# Learned estimates of DFT results (not calculations)

Sr2NiFe3 [#12]
functional: ML-r²SCAN
R(550 nm): 49.5 %

C13H19F2NSe [#9]
functional: ML-r2SCAN+rVV10
cohesive energy per atom: 4.49 eV/atom

RbCaZnPF10 [#15]
functional: ML-r2SCAN shifted to the HSE06 gap
predicted blueshift of the absorption onset from the bandgap: 0.736 eV

fcc Pt (111)/orthorhombic IrGe (001) interface
functional: ML-r2SCAN+rVV10
ΔΦ (Pt relative to IrGe): 1.19 eV

Nd2Zn3GaGe4 [#115]
functional: ML-r²SCAN
αs (opaque sample): 35.4 %

Ca2BiBeO6 [C2/m]
functional: ML-r2SCAN+U
Young's modulus of elasticity: 110 GPa

pyrochlore Cd2Nb2O7
functional: ML-r2SCAN, of the electrons alone, at long wavelengths
optical anisotropy Δn: 0.000

Zr3Al4Ge2P2 [#71]
functional: ML-r²SCAN
R(450 nm): 52.2 %

LaPrMg2Ag4 [#166]
functional: ML-r²SCAN
vm: 1.73 km/s

BiNbPtO6 [#149]
functional: ML-r2SCAN+U
elastic constant C33: 164 GPa

ScBO3 [#167]
functional: ML-r²SCAN
binding energy E_pol of a hole polaron: 350 meV

Ga2HfCl6 [#162]
functional: ML-r2SCAN+rVV10 shifted to the HSE06 gap
direct-transition absorption onset at α = 10 × 10⁴ cm⁻¹: 3.89 eV

UAg2S5 [#62]
functional: ML-r²SCAN
DOS at EF with SOC: 0.236 per eV per atom

ordered HgSnSb0.5As1.5 [#5]
functional: ML-r2SCAN+rVV10 and r2SCAN
largest squared electromechanical coupling factor for thickness-shear vibration: 0.2 %

CuNiGeO4 [#74]
functional: ML-r2SCAN+U
Poisson's ratio σ: 0.326

YCuOTe [#67]
functional: ML-r²SCAN
predicted band gap volume deformation potential: -0.26 eV

In6TiSe2 [#189]
functional: ML-r²SCAN
SOC-corrected formation energy: -0.29 eV/atom

CaCoPtP2 [#119]
functional: ML-r²SCAN
density of electronic states at εF: 0.292 per eV per atom

ReCuZn6 [#65]
functional: ML-r²SCAN
Young's modulus of elasticity: 136 GPa

SrZn(AsO4)(OH) [#129]
functional: ML-r2SCAN shifted to the HSE06 gap
direct-transition absorption onset at α = 10 × 10⁴ cm⁻¹: 6.27 eV

FeBrF3 [#4]
functional: ML-r2SCAN+U
DOS at EF with SOC: 0.171 per eV per atom

Mn4Nb2VSiSn [P63/mmc]
functional: ML-r²SCAN
remark: probably metallic, and in good metals electrons carry most of the heat
theoretical minimum κL: 1.11 W/(m K)

SiOCl2 [P-1], at 300 K
functional: ML-r²SCAN
lattice heat diffusivity: 1.01 mm²/s

CsK7Sr4Np8O28 [I4/mmm]
functional: ML-r²SCAN
phonon free energy Fph(298 K): 5 meV/atom